At the ML-HSE06 level, substitutional Si on the N site in CaMg2N2 in P-3m1 (remark: further charges may be stable) shows an E(-/0) - E_VBM of 1.85 eV.
According to ML-r²SCAN, K4RaU3O12 in Im-3m has a B0 of 95 GPa.
According to ML-r²SCAN, MgZr2Nb3Sb6 in P6/mmm has a heat of formation of -0.49 eV per atom.
According to ML-r²SCAN, Ca2IrSc7 in P-4m2 has a B0 of 47.5 GPa.